Ti₂N₂S in P6₃/mmc, no. 194 by ML-r2SCAN => heat of formation -1.65 eV per atom
MgCd2TaO6 in P21/c by ML-HSE06 => heat of formation -1.95 eV per atom
Ni₆Ru₉Pt₁₀ in P3̄m1, no. 164 by ML-r2SCAN => heat of formation -0.03 eV per atom
Li₂TlCoO₄ in I4̄2m, no. 121 by ML-r2SCAN+U => heat of formation -1.41 eV per atom